ML estimates for materials that may not exist:

tetragonal In8CoSc2 [P4/mmm] was studied in ML-r2SCAN, where its visible light transmission (VLT) through a 10 nm film equals 14.8 %. Within ML-r2SCAN, cubic Au7Pd21NiTl3 [Pm-3m] is found to have a visible light transmission (VLT) through a 10 nm film of 26.1 %. monoclinic Zn2Ag8Y [C2/m] was studied in ML-r2SCAN, where its visible light transmission (VLT) through a 10 nm film equals 26.6 %. Within ML-r2SCAN, SrY2Hf3C3N2 [Imm2] is found to have a visible light transmission (VLT) through a 10 nm film of 51.2 %.